Estimates only: a machine-learned model predicted what each named method would give, and no value below is a calculation or measurement. Some random noise has been added.

Note that the estimated HSE06 interstitial-to-cluster binding energy for a single SnV defect in Si (Fd-3m) after capturing an interstitial Ta atom (remark: all defects neutral) is about 2.4 eV.
Using estimated HSE06, we find that the neutral-state binding energy for the Pd_i defect in the first coordination shell of Co on the Mo sublattice in bulk 2H-MoS2 is about 1.5 eV.
In the estimated r2SCAN description of Sn substituting for Ge placed at the HfSi2-on-Ge(110) interface (remark: an idealized interface), the interface segregation energy (referenced to the dopant inside the semiconductor, negative if the best interface site attracts it) is -0.6 eV.
The pairing energy (isolated neutral defects minus neutral pair, positive if bound) that estimated HSE06 assigns to a single Pd atom replacing Si as a nearest neighbour of a single Ga atom replacing Ge in SiGe is 0.4 eV.
Here the relaxed adhesion energy (work per area to split the interface, minimized over which surface keeps the impurity) for an interface holding a sheet density of 3.6e14 H atoms per cm² between W(110) and ZrN(001) (rock salt structure) (remark: not checked against measurements) is given by estimated r2SCAN as 2.04 J/m².
